Estimates, from a fitted model

For each compound: ML-estimated coefficient of thermal conductivity [W/(m K)]; ML-estimated modulus of compression [gigapascals]; ML-estimated volume per atom [Å³/atom]; ML-estimated formation enthalpy [eV atom⁻¹]
EuBiS3, 1.1, 56, 24.4, -1.3
Ga1 Ge2 Rb1 Se6, 0.72, 23.4, 28.0, -0.70
Re0.83Mo0.17C, 31, 409, 10.24, -0.10
Ca3 Ir2 O7, 4.8, 156, 12.19, -2.2
H4 O6 S1 Sr1, 1.0, 40.8, 10.72, -1.7
ZnAlCl4, 1.0, 11.9, 26.8, -1.6
Cs1 Hg1 S3 Sb1, 0.45, 18.7, 29.5, -0.63
Sr4GaB10H7O24, 1.9, 59, 9.86, -2.5